According to ML-r2SCAN, amorphous B13Cu7Pt31Zr49 (remark: a learned potential made the glass) has a density of 10.42 g/cm³.

According to ML-r2SCAN, amorphous Fe83B10Ta7 (remark: a learned potential made the glass) has a density of 8.53 g/cm³.

According to ML-r2SCAN+rVV10, amorphous Ga33Sb9Te58 (remark: a learned potential made the glass) has a density of 5.45 g/cm³.

At the ML-r2SCAN level, amorphous Ni62Al25Ga8W5 (remark: a learned potential made the glass) shows a density of 8.07 g/cm³.

At the ML-r2SCAN+rVV10 level, amorphous Ti0.75Zr0.25O2 (remark: a learned potential made the glass) shows a density of 4.37 g/cm³.

According to ML-r2SCAN, amorphous B6Fe55P24Si15 (remark: a learned potential made the glass) has a density of 6.16 g/cm³.

According to ML-r2SCAN+rVV10, amorphous Ti0.37Ta0.34Al0.29O2.025 (remark: a learned potential made the glass) has a density of 5.38 g/cm³.

At the ML-r2SCAN+rVV10 level, amorphous In0.46Si0.34Sn0.2O1.77 (remark: a learned potential made the glass) shows a density of 5.27 g/cm³.

According to ML-r2SCAN+rVV10, amorphous Ga6Ge9Te85 (remark: a learned potential made the glass) has a density of 5.55 g/cm³.

According to ML-r2SCAN+rVV10, amorphous K0.76Zn0.12Hf0.09In0.03O0.725 (remark: a learned potential made the glass) has a density of 4.01 g/cm³.

According to ML-r2SCAN+rVV10, amorphous Ta0.61Ge0.19Ti0.16Nb0.04O2.325 (remark: a learned potential made the glass) has a density of 6.28 g/cm³.

According to ML-r2SCAN+rVV10, amorphous In0.88Si0.08Ge0.04O1.56 (remark: a learned potential made the glass) has a density of 6.47 g/cm³.

According to ML-r2SCAN, amorphous Mo15W30Zr55 (remark: a learned potential made the glass) has a density of 9.99 g/cm³.

According to ML-r2SCAN, amorphous B36Co33W31 (remark: a learned potential made the glass) has a density of 12.75 g/cm³.

According to ML-r2SCAN+rVV10, amorphous Si0.65P0.31K0.04O2.095 (remark: a learned potential made the glass) has a density of 2.33 g/cm³.

At the ML-r2SCAN+rVV10 level, amorphous Hf0.78Lu0.14Ti0.08O1.93 (remark: a learned potential made the glass) shows a density of 9.07 g/cm³.

At the ML-r2SCAN+rVV10 level, amorphous Ge10La49Te41 (remark: a learned potential made the glass) shows a density of 6.13 g/cm³.

At the ML-r2SCAN+rVV10 level, amorphous Y0.74Nb0.17Al0.09O1.67 (remark: a learned potential made the glass) shows a density of 5.06 g/cm³.

At the ML-r2SCAN+rVV10 level, amorphous Ge45Si31Ga15Al9 oxide (remark: a learned potential made the glass) shows a density of 3.29 g/cm³.

At the ML-r2SCAN+rVV10 level, amorphous AlSiZrBOxNy (Al:Si:Zr:B = 46:30:20:4, O:N = 55:45) (remark: a learned potential made the glass) shows a density of 3.58 g/cm³.

At the ML-r2SCAN+rVV10 level, amorphous Ta58Ti33Sc9 oxide (remark: a learned potential made the glass) shows a density of 6.39 g/cm³.

According to ML-r2SCAN+rVV10, amorphous Ga0.57Al0.43O1.5 (remark: a learned potential made the glass) has a density of 4.40 g/cm³.

At the ML-r2SCAN+rVV10 level, amorphous SnBOxNy (Sn:B = 83:17, O:N = 72:28) (remark: a learned potential made the glass) shows a density of 6.00 g/cm³.

According to ML-r2SCAN+rVV10, amorphous Al0.47La0.39W0.14O1.71 (remark: a learned potential made the glass) has a density of 5.27 g/cm³.

At the ML-r2SCAN level, amorphous Co35Fe25Ga21Zr19 (remark: a learned potential made the glass) shows a density of 7.85 g/cm³.

At the ML-r2SCAN+rVV10 level, amorphous Ca8S7Se85 (remark: a learned potential made the glass) shows a density of 4.03 g/cm³.

At the ML-r2SCAN+rVV10 level, amorphous In59Ni5Te36 (remark: a learned potential made the glass) shows a density of 6.25 g/cm³.

According to ML-r2SCAN+rVV10, amorphous Si0.36Sn0.36Sc0.28O1.86 (remark: a learned potential made the glass) has a density of 4.28 g/cm³.

At the ML-r2SCAN+rVV10 level, amorphous Al0.72Bi0.16B0.12O1.5 (remark: a learned potential made the glass) shows a density of 4.29 g/cm³.

At the ML-r2SCAN+rVV10 level, amorphous Hf0.63Y0.21Ta0.16O1.975 (remark: a learned potential made the glass) shows a density of 8.48 g/cm³.

At the ML-r2SCAN+rVV10 level, amorphous Y0.76Sc0.09In0.09Hf0.06O1.53 (remark: a learned potential made the glass) shows a density of 5.47 g/cm³.

According to ML-r2SCAN+rVV10, amorphous Hf42Ge28Th17Si13 oxide (remark: a learned potential made the glass) has a density of 6.85 g/cm³.